Properties predicted by machine learning

formula  space group  system  functional  remark  result
Al2GeO4F2  Pnma  interstitial Li, in the growth that favours it most  ML-r2SCAN with HSE06 band edges  further charges may be stable  formation energy for EF in the middle of the band gap 0.33 eV
LaS(100)/W2B(211) junction  -  -  ML-r2SCAN+rVV10  this method failed a lab check  ideal work of separation 2.17 J m⁻²
Sr3HgBr8  P-4m2  -  ML-HSE06  -  high-frequency dielectric constant 3.54
SbAsO3  P21/c  Sb-site Mn  ML-r2SCAN+rVV10 with HSE06 band edges  further charges may be stable  E(+/0) - E_VBM 0.94 eV